Predictions of a model fitted to DFT

[ML-r2SCAN+rVV10 with HSE06 band edges] Ge4As2Te7(0001)/GaAs(110) heterostructure: valence band step from GaAs to Ge4As2Te7 = 0.4 eV
[ML-r²SCAN] indium gallium molybdenum oxide (InGaMoO6) (P-31c): conduction-band effective mass = 0.8 m0
[ML-r²SCAN] Ba-Cu compound Ba5Cu2 (I-43m): modulus of rigidity (G) = 6 GPa
[ML-r2SCAN+rVV10] bilayer MgHBr (remark: this method failed a lab check): energy per unit area required to separate the layers = 0.22 J/m^2
[ML-r²SCAN] V2WGe6 (C222): ħω_p = 2.0 eV
[ML-r2SCAN with HSE06 band edges] Ca2TiSnSi2O10 (P-1), substitutional Nb impurity at the Ti site (remark: further charges may be stable): (0/−) CTL above the VBM = 4.8 eV
[ML-r²SCAN] strontium rhodium silicide (SrRhSi2) (P21/m), (30-1) facet: surface energy = 1.1 J/m^2
[ML-r2SCAN+rVV10 with HSE06 band edges] 1L PdS2 contacted by Tl(10-10) (remark: this method failed a lab check): n-SBH = 0.4 eV
[ML-r2SCAN+rVV10 with HSE06 band edges] Fm-3m VN(100) on F-43m BeS(110) (remark: this method failed a lab check): n-SBH = 1.4 eV
[ML-r²SCAN] Na3La12YP2O28 (P1): m_h* = 7 m0
[ML-r2SCAN+rVV10] Rb5HCl4 (Immm) (remark: without LO-TO splitting): highest Γ-point phonon frequency = 480 1/cm
[ML-r²SCAN] Ru2TiSi (Fm-3m): direction-averaged phonon thermal conductivity of the isotopically pure crystal at 300 K from the Boltzmann transport equation with r2SCAN = 40 W m-1 K-1